A fitted model's guesses for real and hypothetical materials.

## AlSiBAs4 [P-1]
ML-r2SCAN results
electronic polarizability: 24.7 Å³ per formula unit

## SiB2Al3 [Im-3]
ML-r2SCAN results
volume: 12.5 Å^3/atom